Estimates for ideal, clean interfaces

HfN(100) [Fm-3m]/PrBr3(11-20) [P6_3/m] stack / ML-predicted r2SCAN+rVV10 (remark: this method failed a lab check: work of separation) / work of separation (WoS): 0.63 J/m2
Sc(0001) on V2C(111) (ζ-Fe2N structure) / ML-predicted r2SCAN+rVV10 (remark: this method has passed no lab check, and failed one on pairs that react) / interfacial cleavage energy: 3.6 J/m2
Fm-3m Co2MnSi(111) on P4/mmm K2PdCl4(100) / ML-predicted r2SCAN+rVV10 (remark: this method failed a lab check: work of separation) / work of separation (WoS): 0.96 J/m2
Ba3SnO(100) [Pm-3m]/HfB2(0001) [P6/mmm] stack / ML-predicted r2SCAN+rVV10 / work of separation (WoS): 2.46 J/m2
Cu3Al(021) [Pmmn]/CsF(100) [Fm-3m] stack / ML-predicted r2SCAN+rVV10 (remark: this method failed a lab check: work of separation) / work of separation (WoS): 0.71 J/m2
Nb(110) [Im-3m]/SrNbO3(100) [Pnma] stack / ML-predicted r2SCAN+rVV10 / work of separation (WoS): 2.39 J/m2
V3S(110) [I-42m]/NbN(100) [Fm-3m] stack / ML-predicted r2SCAN+rVV10 / work of separation (WoS): 3.79 J/m2
ZnO(10-10) [P6_3mc]/Ag3AsS4(110) [Pmn2_1] stack / ML-predicted r2SCAN+rVV10 / work of separation (WoS): 0.68 J/m2
TiIr3(110) [Pm-3m]/HfGe2(010) [Cmcm] stack / ML-predicted r2SCAN+rVV10 / work of separation (WoS): 5.16 J/m2
Cmcm ScSi(010) on Pbam Ru5Si3(010) / ML-predicted r2SCAN+rVV10 / work of separation (WoS): 4.05 J/m2
HfO2(101) [P4_2/nmc]/BP(111)B [F-43m] stack / ML-predicted r2SCAN+rVV10 / work of separation (WoS): 1.66 J/m2
Cu(001) on TiSi(001) (FeB structure) / ML-predicted r2SCAN+rVV10 (remark: this method has passed no lab check, and failed one on pairs that react) / interfacial cleavage energy: 2.92 J/m2